Surrogate-model predictions

estimated hybrid DFT (HSE06) predicts that tungsten substituting for zirconium adjacent to beryllium substituting for zirconium in monoclinic zirconium dioxide (space group P2₁/c, no. 14) has a binding energy (positive if they attract) (Be_Zr(-2) + W_Zr(+1) → Be_Zr–W_Zr(-1)) of 0.72 eV.
surrogate DFT (r2SCAN) gives Ge migration by the interstitial mechanism in LaAlO3 (space group R-3c) (rhombohedral, charge +4) a migration barrier of 1.86 eV.
estimated hybrid DFT (HSE06) gives an interstitial oxygen atom adjacent to iron substituting for aluminum in AlN (aluminum nitride) (remark: shallow levels aren't counted) a transition level above valence band (+1/0) of 0.67 eV.
surrogate hybrid DFT (HSE06) predicts that silicon substituting for aluminum adjacent to carbon substituting for oxygen in theta-aluminum oxide (space group C2/m, no. 12) has a binding energy (positive if they attract) (C_O(+2) + Si_Al(+1) → C_O–Si_Al(+3)) of -0.8 eV.
surrogate hybrid DFT (HSE06) gives interstitial C next to interstitial Na in beta-Ga2O3 (space group C2/m) (remark: shallow levels aren't counted) a transition level above valence band (+3/+2) of 2.02 eV.
estimated hybrid DFT (HSE06) gives an interstitial sodium atom adjacent to fluorine substituting for carbon in 4H-silicon carbide a binding energy (positive if they attract) (F_C(+2) + Na_i(+1) → F_C–Na_i(+3)) of -0.34 eV.
estimated hybrid DFT (HSE06) predicts that Sb migration by the interstitial mechanism in ZrSiO4 (space group I41/amd) (zircon-type, charge -1) has a migration barrier of 0.54 eV.
surrogate DFT (r2SCAN) predicts that migration of the iodine interstitial in monoclinic hafnia (singly negative) has a migration barrier of 1.75 eV.